Estimated by a model fitted to DFT

* wurtzite beryllium monoxide, Ge_i migration, neutral charge state: ML-estimated r2SCAN meta-GGA migration barrier 1.1 eV
* monoclinic hafnium(IV) oxide (P2_1/c), W–W complex (W_Hf–W_Hf): surrogate HSE06 hybrid DFT (remark: shallow levels aren't counted) (+/0) defect level above the top of the valence band 3.57 eV